formula & functional & remark & static dielectric constant \\
\hline
melt-quenched amorphous Se-Te-Mg (33 at.% Te and 28 at.% Mg, balance Se) & ML-r²SCAN & a learned potential made the glass & 18 \\
melt-quenched amorphous Te-Zn-Hf-O (cation ratio Te:Zn:Hf = 81:12:7) & ML-r²SCAN & a learned potential made the glass & 20 \\
melt-quenched amorphous SiAlBON (27.5 at.% Si, 8.1 at.% Al, 3.1 at.% B, 39.8 at.% O and 21.4 at.% N) & ML-r²SCAN & a learned potential made the glass & 6.1 \\
melt-quenched amorphous Te-Si-Ga (26 at.% Si and 7 at.% Ga, balance Te) & ML-r²SCAN & a learned potential made the glass & 12 \\